ML-HSE06 + SOC gives the junction between In₀.₈₇₅Al₀.₁₂₅As₀.₅₆₂₅P₀.₄₃₇₅ and aluminum arsenide, (001) orientation, at the in-plane lattice constant of InP (remark: this method failed a lab check) a valence band offset ΔEv (positive if lower in the second layer) of 0.18 eV.
ML-HSE06 + SOC gives the junction between AlGaN (Al content 18.75%) and In₀.₀₆₂₅Al₀.₈₁₂₅Ga₀.₁₂₅N, (0001) orientation, at the in-plane lattice constant of GaN (remark: this method failed a lab check) a valence band offset ΔEv (positive if lower in the second layer) of 0.32 eV.
ML-HSE06 + SOC gives Si0.375Ge0.625/Sn on Si0.90625Sn0.09375(110) (remark: this method failed a lab check) a valence band offset ΔEv (positive if lower in the second layer) of -0.58 eV.
ML-HSE06 + SOC predicts that the junction between AlGaSb (Al content 75%) and In₀.₇₅Al₀.₂₅As₀.₁₈₇₅P₀.₈₁₂₅, (110) orientation, at the in-plane lattice constant of GaAs₀.₁Sb₀.₉ (remark: this method failed a lab check) has a valence band offset ΔEv (positive if lower in the second layer) of 0.69 eV.
ML-HSE06 + SOC gives CdTe/CdS0.1875Se0.0625Te0.75 on MgTe(110) (remark: this method failed a lab check) a valence band offset ΔEv (positive if lower in the second layer) of 0.18 eV.
ML-HSE06 + SOC predicts that In0.6875Al0.1875Ga0.125P/GaAs0.4375P0.5625 on GaAs(110) (remark: this method failed a lab check) has a valence band offset ΔEv (positive if lower in the second layer) of -0.28 eV.
ML-HSE06 + SOC predicts that the junction between indium arsenide and HgCdS (Hg content 6.25%), (001) orientation, at the in-plane lattice constant of Al₀.₆₂₅Ga₀.₃₇₅Sb (remark: this method failed a lab check) has a valence band offset ΔEv (positive if lower in the second layer) of 1.04 eV.
ML-HSE06 + SOC gives GaAs0.875P0.125/In0.0625Al0.3125Ga0.625As on GaAs0.1875P0.8125(001) (remark: this method failed a lab check) a valence band offset ΔEv (positive if lower in the second layer) of 0.07 eV.